Values estimated by a neural network (not calculations):

formula, theory, remark, result
"amorphous boron lanthanum silicon oxynitride (La/(B+La+Si) = 0.27, Si/(B+La+Si) = 0.21, N/(N+O) = 0.24)", ML-r²SCAN+rVV10, a learned potential made the glass, Young's modulus 72 GPa
antifluorite-structured Na₂O (111)/Au (111) interface, ML-r²SCAN+rVV10 with HSE06 band edges, -, electron barrier 2.64 eV
orthorhombic perovskite-structured LaGaO₃ (100)/Cu₃Au (111) interface, ML-r²SCAN+rVV10 with HSE06 band edges, -, electron barrier 2.19 eV
"junction between LaGa₀.₇₅Sc₀.₂₅O₃ and Ca₀.₅Pb₀.₅SnO₃, strained to Ba₀.₅Pb₀.₅TiO₃ (001)", an ML model of a dielectric-dependent hybrid with spin–orbit coupling, this method failed a lab check, hole barrier from the first layer into the second -0.74 eV